These calculated values have been blurred a little, so none is exact.

Note on Al (001) in contact with TiSi$_{2}$ (001) (C54 structure): reversible work per unit area to separate the interface into two free surfaces with approximate r2SCAN+rVV10 is about 2.57 J m⁻².
Note that the approximate HSE06 transition level (-/+) below E$_{c}$ for Hf on In's site next to a vacancy of In in InGaZnO4 (P2/m, an ordered alloy) (remark: the host may rearrange around Hf_In–v_In(+1); Hf_In–v_In can rearrange into a lower defect) is about 1.9 eV.
[approximate HSE06] The E$_{b}$ (($\mathrm{Ti_{Si}}$–$\mathrm{V_{Si}}$)$^{-}$ formed from $\mathrm{Ti_{Si}}^{0}$ + $\mathrm{V_{Si}}^{-}$, energy released on pairing) for the vacancy–titanium complex ($\mathrm{V_{Si}}$–$\mathrm{Ti_{Si}}$) in 4H-carborundum (remark: Ti_Si–v_Si(-1) can rearrange into a lower defect; Ti_Si–v_Si can rearrange into a lower defect; v_Si can rearrange into a lower defect) is 0.04 eV.
Estimated E$_{b}$ (neutral pair from neutral constituents, energy released on pairing) for the hydrogen–carbon complex ($\mathrm{H_{i}}$–$\mathrm{C_{O}}$) in hafnium zirconate (No. 7, an ordered alloy) (approximate HSE06): 3.16 eV.
The approximate r2SCAN (Ansatz, relaxing) value of the segregation energy per point defect for a Σ = 11 (113) grain boundary in copper modeled in a 2-fold cell with an interstitial oxygen impurity at site 1 is -1.0 eV.
In approximate r2SCAN, the impurity segregation energy (interface minus bulk In$_{0.5}$Ga$_{0.5}$As) associated with Si in place of Ga or In at the interface of In0.5Ga0.5As on InP(001) (1.43×10¹⁴ per cm²) (remark: another sort of site lies lower) is 0.03 eV.
Checked the approximate r2SCAN+rVV10 with HSE06 band edges hole injection barrier for the Sc$_{5}$Si$_{3}$ (0001) (P6$_{3}$/mcm)/Al$_{2}$O$_{3}$ (0001) (R$\bar{3}$c) interface (remark: this method failed a lab check: a barrier's change between two metals on one substrate) and got 5.25 eV.
Turning to the β-Al$_{0.75}$In$_{0.25}$GaO$_{3}$/β-(Al$_{0.625}$Ga$_{0.375}$)$_{2}$O$_{3}$ heterojunction, (010) orientation, at the in-plane lattice constant of β-Al$_{1.25}$Ga$_{0.75}$O$_{3}$, the approximate dielectric-dependent hybrid + spin-orbit coupling conduction band offset (β-Al$_{1.25}$Ga$_{0.75}$O$_{3}$ relative to β-Al$_{0.75}$In$_{0.25}$GaO$_{3}$) amounts to about 1.05 eV.
